Machine-learning estimates, not calculations

Ag(100) [Fm-3m] with an Ag3Sn(100) [Pmmn] overlayer
functional: ML-predicted r2SCAN+rVV10
ideal work of separation (W_sep): 1.96 J/m2

Fm-3m Ag(100) on P4/mmm BaNb4O6(100)
functional: ML-predicted r2SCAN+rVV10
ideal work of separation (W_sep): 2.09 J/m2

Na(110) [Im-3m] with a Mo3Ga(111) [Pm-3n] overlayer
functional: ML-predicted r2SCAN+rVV10
ideal work of separation (W_sep): 1.54 J/m2

CuAu(101) deposited on MoSi2(110)
functional: ML-predicted r2SCAN+rVV10
remark: this method has passed no lab check, and failed one on pairs that react
separation work: 2.89 J/m2

Li(110) deposited on CaO(001)
functional: ML-predicted r2SCAN+rVV10
remark: this method failed a lab check: a work of adhesion's change between two substrates
separation work: 0.72 J/m2

Rh(001) deposited on BaO-terminated BaTiO3(001)
functional: ML-predicted r2SCAN+rVV10
remark: this method failed a lab check: a work of adhesion's change between two substrates
separation work: 0.89 J/m2

MgBr2(0001) [P-3m1] with an Ag(110) [Fm-3m] overlayer
functional: ML-predicted r2SCAN+rVV10
remark: this method failed a lab check: work of separation
ideal work of separation (W_sep): 0.35 J/m2

LiZn(110) [Fd-3m] with a TaNi3(010) [Pmmn] overlayer
functional: ML-predicted r2SCAN+rVV10
ideal work of separation (W_sep): 3.23 J/m2

SrTiN2(001) [P4/nmm] with an AlInAs2(001) [P-4m2] [zincblende (100)] overlayer
functional: ML-predicted r2SCAN+rVV10
ideal work of separation (W_sep): 0.88 J/m2

Sn(101) [I41/amd] with a WC(10-10) [P-6m2] overlayer
functional: ML-predicted r2SCAN+rVV10
ideal work of separation (W_sep): 2.11 J/m2

ZrRh3(110) [Pm-3m] with a Ti(10-11) [P63/mmc] overlayer
functional: ML-predicted r2SCAN+rVV10
ideal work of separation (W_sep): 5.7 J/m2

P63/mmc Ta2AlC(0001) on I4122 CdAs2(100)
functional: ML-predicted r2SCAN+rVV10
remark: this method failed a lab check: work of separation
ideal work of separation (W_sep): 2.98 J/m2

LaPt2(111) [Fd-3m] with a BaMoO3(100) [Pm-3m] overlayer
functional: ML-predicted r2SCAN+rVV10
ideal work of separation (W_sep): 2.93 J/m2

PtP2(100) [Pa-3] with a KMgF3(100) [Pm-3m] overlayer
functional: ML-predicted r2SCAN+rVV10
ideal work of separation (W_sep): 0.46 J/m2

Ti2InN(0001) [P63/mmc] with a ZrIr3(111) [Pm-3m] overlayer
functional: ML-predicted r2SCAN+rVV10
ideal work of separation (W_sep): 5.66 J/m2

Fm-3m Cu(100) on P63/mmc Ti2AlC(0001)
functional: ML-predicted r2SCAN+rVV10
ideal work of separation (W_sep): 4.33 J/m2